Learned estimates of DFT results for possibly hypothetical materials (not first-principles results):

ZnSnF$_6$ in R$\bar{3}$, sulfur replacing zinc | ML-r²SCAN with HSE06 band edges (remark: further charges may be stable) | transition level above valence band (0/-1) 5.73 eV
CuHgMn2O6 in C2/m, Li on Hg's site | ML-r²SCAN with HSE06 band edges (remark: further charges may be stable) | transition level above valence band (0/-1) 0.89 eV
ScPaSe4 in R-3m, Sc vacancy | ML-r²SCAN+rVV10 with HSE06 band edges (remark: further charges may be stable) | transition level above valence band (0/-1) 0.30 eV
P$_2$TeS$_6$ in R3, nitrogen replacing sulfur | ML-r²SCAN+rVV10 with HSE06 band edges (remark: further charges may be stable) | transition level above valence band (0/-1) 0.36 eV